compound & symmetry & system & functional & remark & result \\
\hline
MoSTe3W & P-4 & evaluated at temperature T = 300 K & ML-r2SCAN+rVV10 & - & κL (isotopically pure) 18 W/m·K \\
(11-3) O6RuSr2Ti surface & P2_1/c & - & ML-RPBE & - & DFT (RPBE) adsorption energy for Cl* -1.1 eV \\
Li3PO4 (lithium phosphate) & Pmn2_1 & substitutional Cr on the Li site (Cr_Li), at the chemical potential limit most favorable to the defect & ML-r2SCAN with HSE06 band edges & further charges may be stable & defect formation energy at mid-gap 2.0 eV \\
Y2PtTi2 & P4/mbm & - & ML-DFT-r2SCAN & - & B0 86 GPa \\
CoO8Sr6V & R3m & - & ML-r2SCAN+U & - & hole effective mass mh* 13 m₀ \\
a-Ge3Sb4Te93 & - & - & ML-r2SCAN+rVV10 & a learned potential made the glass & formation energy 0.1 eV/atom \\
Fe6Ge6Ti & P6/mmm & neutral Fe vacancy (V_Fe), Fe-rich regime & ML-DFT-r2SCAN & - & formation energy 1.0 eV \\
Ag2As4In2O15Sr3 & Pnc2 & substitutional F on the O site (F_O), at the chemical potential limit most favorable to the defect & ML-r2SCAN with HSE06 band edges & further charges may be stable & defect formation energy at mid-gap 1.0 eV \\
Ca2Cu2Ge3 & Cmcm & - & ML-DFT-r2SCAN & - & formation energy per atom -0.5 eV/atom \\
tetragonal MoSi2(001)/trigonal Ge2Sb2Te5(0001) stack, lattice match 2 & - & - & ML-r2SCAN+rVV10 with HSE06 band edges & this method failed a lab check & Schottky barrier height for electrons 0.0 eV \\
Sr3AlN3 & P21/c & Al on N's site, in the growth that favours it most & ML-r2SCAN with HSE06 band edges & further charges may be stable & defect formation energy at mid-gap 5.4 eV \\
Fe(110) on Si-ended Ti3SiC2(0001) (312 MAX structure) & - & - & ML-r2SCAN+rVV10 & this method failed a lab check & interfacial work of separation 4.4 J/m² \\